## non-crystalline AlTaTiSiOx (Al:Ta:Ti:Si = 64:25:6:5)
an ML model of a learned potential results
density: 4.42 g/cm³

## non-crystalline TiLaOx (Ti:La = 55:45)
an ML model of a learned potential results
density: 5.26 g/cm³

## amorphous Ti6Ge6Ga88
an ML model of a learned potential results
density: 4.61 g/cm³

## non-crystalline Ge–As (82 at.% Ge and 18 at.% As)
an ML model of a learned potential results
density: 4.90 g/cm³